Learned estimates of DFT results for materials that may not exist.

ML-DFT-LDA gives a neutral indium vacancy defect in K₂InSiBiAu₂ (space group #2) (In-rich) a defect formation energy of 1.53 eV.
ML-DFT (r2SCAN) gives Zr₁₅Sc₄In₈ (space group #193) a plasma frequency of 1.96 eV.
ML-DFT (r2SCAN) gives amorphous 59.9TiO₂–33.2GeO₂–7Al₂O₃ (mol%) (remark: a learned potential made the glass) a static dielectric constant of 15.7.
an ML model of the study of a defect (r²SCAN, against HSE06's band edges, with one trapped carrier's self-interaction removed) gives manganese at the tin position in SrSnO₃ (space group #62) (remark: further charges may be stable) a defect's formation energy in mid-gap, under the growth that favours it of 0.43 eV.
ML-hybrid DFT (HSE06) gives the (101) facet of CaGaO₂Br (space group #4) (from the bulk band edges) an ionization energy of 7.75 eV.
ML-DFT (r2SCAN) gives Hf₂ZrSn (space group #123) a shear modulus of 48.5 GPa.
an ML model of a learned potential gives amorphous Si49Ta41Mg10 oxide a density of 4.39 g/cm³.
an ML model of a dielectric-dependent hybrid + SOC gives Sr0.5Pb0.5SnO3/Ba0.5Sr0.5ZrO3 on LaAl0.25Sc0.75O3(001) (remark: this method failed a lab check) an electron barrier from the first layer into the second of 1.26 eV.
ML-r²SCAN with HSE06 band edges gives antimony at the tin position in CdSnAsP (space group #24) (in the growth that favours it most) (remark: further charges may be stable) a formation energy with Fermi level in mid gap of 0.63 eV.
ML-r²SCAN+rVV10 gives Cu₃Sn(100) grown on Cu₂GeTe₃(121) (remark: this method failed a lab check) a work of separation of 1.04 J/m².
ML-DFT (r2SCAN) predicts that Mg₁₃Se₇S₆ (space group #173) has an estimated band gap of 3.46 eV.
ML-r²SCAN+rVV10 gives amorphous 45.6SiO₂–37.4HfO₂–17La₂O₃ (mol%) (remark: a learned potential made the glass) a density of 5.78 g/cm³.